In place of calculations or measurements, all entries below give a machine-learned model's estimate of what the named method would yield. Some random noise has been added.

[ML-r2SCAN] The interfacial dopant segregation energy for C on a host lattice site at the buried interface of CuAl (relaxed from COD 9017528)-covered Si(111) (remark: an idealized interface) is 0.1 eV.
We consider As on the Si sublattice at the junction of CaSi and Si(110) (remark: an idealized interface), for which the ML-r2SCAN segregation energy per atom (most stable interface position minus a position inside the semiconductor) is -1.03 eV.
The ML-r2SCAN value of the segregation energy (energy change on moving the dopant from inside the semiconductor to its most stable interface site) for an interface between Au and Ge(001) containing Ru at an interstitial site (remark: an idealized interface) is -1.5 eV.
As for the YRh5 (relaxed from COD 1523668)/Ge(111) heterointerface hosting the Co_i defect (remark: an idealized interface), the bulk-to-interface segregation energy with ML-r2SCAN comes out at -2.0 eV.
Based on ML-r2SCAN, the interface segregation energy (lowest-energy interface site minus semiconductor bulk site) for a single S interstitial at an interface site in the amorphous Ta0.7La0.3O2.2/Si(001) stack (remark: an idealized interface; a learned potential made the glass) is estimated at -1.8 eV.
When one Cr atom in an interstitial position at the junction of Sc2Pt and Si(001) (remark: an idealized interface) is treated with ML-r2SCAN, the dopant segregation energy (best interface site relative to the semiconductor interior, negative if the interface is preferred) is about -2.01 eV.
Next is the Mg-on-Si substitution at the Hf3Si2/Si(111) interface (remark: an idealized interface), where ML-r2SCAN puts the bulk-to-interface segregation energy at about -2.4 eV.
Entry for interstitial Ta placed at the Pt2Ge-on-Si(001) interface (remark: an idealized interface): ML-r2SCAN segregation energy = -2.7 eV.
We report the ML-r2SCAN energy of segregation (dopant at the optimal interface site minus dopant in the semiconductor) for the Li_i defect where LaGa2 meets Si(110) (remark: an idealized interface) as about -0.92 eV.
Evaluating the segregation energy for As on the Si sublattice sitting between the Sc3Si5 film and the SiGe(110) surface (remark: an idealized interface) with ML-r2SCAN gives -1.46 eV.
The interfacial segregation energy (energy at the preferred interface site, taking the semiconductor interior as zero) that ML-r2SCAN assigns to NbH2 on Si(110) with Mn at an interstitial site at the interface (remark: an idealized interface) is -2.3 eV.
Within the ML-r2SCAN approximation, the segregation energy (minimum dopant energy over interface sites minus its energy within the semiconductor) for In at a site normally held by Si sitting between the Zr5Ge3 (Mn5Si3 type) film and the SiGe(110) surface (remark: an idealized interface) takes the value about -1.0 eV.
The ML-r2SCAN data give the interface segregation energy (lowest-energy interface site minus semiconductor bulk site) for the Ni interstitial at the interface that Si(110) forms with Nb (remark: an idealized interface) as -2.2 eV.
Property: interfacial dopant segregation energy; system: P substituting for Si where PtSn2 meets Si(001) (remark: an idealized interface); ML-r2SCAN value: -0.8 eV.
